Neural-network predictions (not simulated directly)

[ML-r2SCAN+rVV10] MgSb₂S₄ (110) surface [Fd3̄m]: ionization potential = 5.37 eV
[ML-r2SCAN+rVV10] manganous bromide (MnBr₂) [P3̄m1], (0001) surface plane: ionization potential = 6.72 eV
[ML-r2SCAN+rVV10] SrInGeH (0001) surface [P3m1]: ionization potential = 2.81 eV
[ML-r²SCAN] Sr₂GaNbO₆ (121) surface [I4/m]: ionization potential = 6.21 eV
[ML-r²SCAN] NdNi₂BN₃H (0001) surface [P6̄2c] (remark: 4f levels left out): ionization potential = 2.87 eV
[ML-r2SCAN+rVV10] KNaTl₂RuCl₁₀ (001) surface [Pmmn]: ionization potential = 6.43 eV
[ML-r²SCAN] mullite-type Bi₂Al₄O₉ (041) surface: ionization potential = 5.89 eV
[ML-r²SCAN] BaMgAl₄CSe₆ (001) surface [P1̄]: ionization potential = 4.63 eV
[ML-r²SCAN] InB₄As₅ (120) surface [I4̄]: ionization potential = 5.16 eV
[ML-r²SCAN] Hg₂TiSnO₆ (112) surface [P2₁/c]: ionization potential = 6.73 eV
[ML-r²SCAN] Ac₂SiO₄Te (010) surface [Pbcm]: ionization potential = 4.95 eV
[ML-r²SCAN] YInSe2 [R3m], (11-23) surface: ionization potential = 4.42 eV
[ML-r2SCAN+rVV10] Ba₄Ti₃O₁₀ (101) surface [I4/mmm]: ionization potential = 4.40 eV
[ML-r²SCAN] Y₂Zr₃N₆ (101) surface [C2/m]: ionization potential = 3.97 eV
[ML-r²SCAN] K3ReO5 [P21], (10-1) surface: ionization potential = 4.09 eV
[ML-r2SCAN+rVV10] SiTe₇WCl₇O₃ (101̄) surface [P2₁/m]: ionization potential = 5.75 eV